Rough figures, taken from calculations and perturbed at random.

The short answer is that the approximate HSE06 binding energy (positive if they attract) (between neutral defects) for S on O's site next to interstitial H in wurtzite ZnO (P63mc) is about 0.3 eV.
The approximate HSE06 prediction for the transition level above valence band (0/-1) of an Al dopant on a Ge site adjacent to an Al dopant on a Ge site in rutile GeO2 (No. 136) is 0.54 eV.
Within approximate HSE06, the binding energy (positive if they attract) (between neutral defects) for C on O's site next to Si on In's site in bixbyite In2O3 (Ia-3) (remark: C_O–Si_In(+3) has rearranged away from the named sites) comes to about 1.4 eV.
The segregation energy (from the interior of Si) obtained with approximate HSE06 for Pb in place of Ge or Si at the interface of Ge on Si(111) (1.95×10¹⁴ per cm²) is about -0.03 eV.
According to approximate HSE06, the segregation energy (from the interior of Si) for Zn replacing Ge or Si at the interface between Si0.75Ge0.25 and the Si(110) substrate (1.19×10¹⁴ per cm²) (remark: the alloy is an ordered stand-in) equals -0.24 eV.
The short answer is that the approximate PBE0 binding energy (positive if they attract) (C_O(-2) + Ga_Al(0) → C_O–Ga_Al(-2)) for C on O's site next to Ga on Al's site in alpha-Al2O3 (R-3c) is 0.2 eV.
The electron barrier from the lower sheet into the upper that approximate r²SCAN+rVV10 with HSE06 band edges assigns to a bilayer with GeBi2Te4 on top of SnS2 is 0.11 eV.
Modelling a S dopant on a N site adjacent to a Si dopant on a Ga site in GaN with approximate HSE06, one finds that the binding energy (positive if they attract) (between neutral defects) is -0.77 eV.
With approximate r²SCAN (Ansatz, on VASP's structure), the segregation energy from the bulk for silicon contacted by amorphous Ti0.50Si0.50 (sample 26) with Ga in place of Si at site 1 of plane 3 (4 neighboring Si atoms) is about -0.9 eV.
Next is a C dopant on an O site adjacent to a W dopant on a Hf site in baddeleyite-type HfO2 (remark: C_O–W_Hf can rearrange into a lower defect), where approximate PBE0 puts the binding energy (positive if they attract) (C_O(-2) + W_Hf(-1) → C_O–W_Hf(-3)) at about -0.3 eV.
Next is P at a substitutional site adjacent to a native C interstitial in C (No. 227) (remark: P_C–C_i(0) is lower with its parts further apart), where approximate HSE06 puts the binding energy (positive if they attract) (between neutral defects) at 4.07 eV.
Property: metastable transition level below conduction band (+1/0); system: Ga on the Zn site adjacent to a native O interstitial in InGaZnO4 (No. 10, an ordered alloy); approximate HSE06 value: 0.78 eV.
Question: For Mn on Ga's site next to O on N's site in wurtzite GaN (P63mc), what is the binding energy (positive if they attract) (between neutral defects) in approximate HSE06? Answer: about 2.18 eV.
For the work of separation for R-3c AlF3(01-12) on Fd-3m Lu2Ti2O7(100), the approximate r²SCAN+rVV10 value is about 1.2 J/m².
